Compound; Symmetry; System; Method; Result
Mg2Al2Te5; P2_1; -; ML-HSEsol; E_f -0.75 eV/atom
GaAlAs2; P-4m2; Al migration by the interstitial mechanism, charge: 3, path: the easiest; ML-HSE06 on a learned potential's paths; migration barrier 1.01 eV